compound; method; interface energy E_int [J/m²]
PdCoO2 on β-Ga2O3(100); ML-DFT (r2SCAN); 0.35
NbB₂ in contact with CdZnTe₂(001); ML-DFT (r2SCAN); 1.26
ZrAl₃ in contact with ZnO(101̄0); ML-DFT (r2SCAN); -1.96
HfB₂ in contact with CdTe(110); ML-DFT (r2SCAN); 1.93